Output of a DFT surrogate

[ML-r²SCAN with HSE06's shift] amorphous Bi71Al25Ta4 oxide (remark: a learned potential made the glass; this method failed a lab check): predicted Tauc gap = 3.3 eV